1. film of BaAu2P4(001) on KErTe2(10-11): ML-r2SCAN+rVV10 with HSE06 band edges (remark: 4f levels left out) valence-band offset (BaAu2P4 minus KErTe2) 0.30 eV
2. BeS (P63mc): ML-r2SCAN (remark: without LO-TO splitting) highest phonon wavenumber at q = 0 (without LO–TO splitting) 634 1/cm